ML-r²SCAN+rVV10 predicts that the BaF₂ (110)/V (110) interface (remark: this method failed a lab check) has an interfacial cleavage energy of 0.71 J/m^2.

ML-r²SCAN+rVV10 gives the RuB₂ (110)/Al (001) interface (remark: this method failed a lab check) an interfacial cleavage energy of 3.00 J/m^2.

ML-r²SCAN+rVV10 predicts that the PbO (001)/Mo (110) interface (remark: this method failed a lab check) has an interfacial cleavage energy of 1.04 J/m^2.

ML-r²SCAN+rVV10 gives the ZrSi (210)/Nb (110) interface (remark: this method failed a lab check) an interfacial cleavage energy of 3.61 J/m^2.

ML-r²SCAN+rVV10 predicts that the PdCoO₂ (01−12)/CoAl (110) interface (remark: this method failed a lab check) has an interfacial cleavage energy of 2.67 J/m^2.

ML-r²SCAN+rVV10 predicts that the TaC (110)/Cu (001) interface (remark: this method failed a lab check) has an interfacial cleavage energy of 3.66 J/m^2.

ML-r²SCAN+rVV10 predicts that the VB (111)/Ga (010) interface (remark: this method failed a lab check) has an interfacial cleavage energy of 2.81 J/m^2.

ML-r²SCAN+rVV10 gives the YAlO₃ (100)/Tl (0001) interface (remark: this method failed a lab check) an interfacial cleavage energy of 0.61 J/m^2.

ML-r²SCAN+rVV10 gives the SrMoO₃ (110)/Al₃Sc (111) interface (remark: this method failed a lab check) an interfacial cleavage energy of 2.01 J/m^2.

ML-r²SCAN+rVV10 predicts that Al(001) on Mo-ended MoC(0001) (tungsten carbide structure) (remark: this method failed a lab check) has an interfacial cleavage energy of 4.03 J/m^2.

ML-r²SCAN+rVV10 predicts that Mo(110) on NbC(001) (rock salt structure) (remark: this method failed a lab check) has an interfacial cleavage energy of 3.81 J/m^2.

ML-r²SCAN+rVV10 gives the MgCO₃ (10−14)/Pt (001) interface (remark: this method failed a lab check) an interfacial cleavage energy of 0.61 J/m^2.

ML-r²SCAN+rVV10 predicts that the B-terminated Mo₂B (001)/Pt (111) interface (remark: this method failed a lab check) has an interfacial cleavage energy of 4.52 J/m^2.

ML-r²SCAN+rVV10 gives CuZn(110) on LaScO3(010) (orthorhombic perovskite structure) (remark: this method failed a lab check) an interfacial cleavage energy of 1.31 J/m^2.

ML-r²SCAN+rVV10 predicts that the TaC (001)/Cd (0001) interface (remark: this method failed a lab check) has an interfacial cleavage energy of 1.12 J/m^2.

ML-r²SCAN+rVV10 gives the Ta₃N₅ (110)/RuAl (110) interface (remark: this method failed a lab check) an interfacial cleavage energy of 2.15 J/m^2.

ML-r²SCAN+rVV10 predicts that the ReB₂ (10−10)/Ag (001) interface (remark: this method failed a lab check) has an interfacial cleavage energy of 2.72 J/m^2.

ML-r²SCAN+rVV10 gives the SrSnO₃ (001)/Sn (100) interface (remark: this method failed a lab check) an interfacial cleavage energy of 1.05 J/m^2.

ML-r²SCAN+rVV10 predicts that the AlF₃ (11−20)/Ni (001) interface (remark: this method failed a lab check) has an interfacial cleavage energy of 0.42 J/m^2.

ML-r²SCAN+rVV10 predicts that the V₂O₅ (001)/Ru (0001) interface (remark: this method failed a lab check) has an interfacial cleavage energy of 1.36 J/m^2.

ML-r²SCAN+rVV10 gives Pt(111) on La2O3(0001) (A-type sesquioxide structure) (remark: this method failed a lab check) an interfacial cleavage energy of 1.29 J/m^2.

ML-r²SCAN+rVV10 predicts that Pt(001) on Sc-ended ScB2(11−21) (aluminium diboride structure) (remark: this method failed a lab check) has an interfacial cleavage energy of 4.29 J/m^2.

ML-r²SCAN+rVV10 predicts that the MgB₂ (10−11)/Fe (110) interface (remark: this method failed a lab check) has an interfacial cleavage energy of 3.50 J/m^2.

ML-r²SCAN+rVV10 gives the V-terminated VB₂ (0001)/Zn (0001) interface (remark: this method failed a lab check) an interfacial cleavage energy of 3.56 J/m^2.

ML-r²SCAN+rVV10 predicts that the HfN (001)/CuPd (110) interface (remark: this method failed a lab check) has an interfacial cleavage energy of 3.37 J/m^2.

ML-r²SCAN+rVV10 predicts that Ta(110) on N-ended MoN(11−20) (δ-MoN structure) (remark: this method failed a lab check) has an interfacial cleavage energy of 4.47 J/m^2.

ML-r²SCAN+rVV10 predicts that the Al₂SiO₅ (101)/Li (110) interface (remark: this method failed a lab check) has an interfacial cleavage energy of 1.13 J/m^2.

ML-r²SCAN+rVV10 gives the NbB (010)/Y (0001) interface (remark: this method failed a lab check) an interfacial cleavage energy of 3.28 J/m^2.

ML-r²SCAN+rVV10 predicts that the brookite-type TiO₂ (110)/Pb (111) interface (remark: this method failed a lab check) has an interfacial cleavage energy of 0.51 J/m^2.

ML-r²SCAN+rVV10 gives the TaN-terminated tungsten carbide-type TaN (10−11)/CuPd (110) interface (remark: this method failed a lab check) an interfacial cleavage energy of 3.28 J/m^2.

ML-r²SCAN+rVV10 gives the Al-terminated Ti₂AlN (0001)/Ti (0001) interface (remark: this method failed a lab check) an interfacial cleavage energy of 3.83 J/m^2.

ML-r²SCAN+rVV10 gives the NaCl (110)/NiAl (110) interface (remark: this method failed a lab check) an interfacial cleavage energy of 0.39 J/m^2.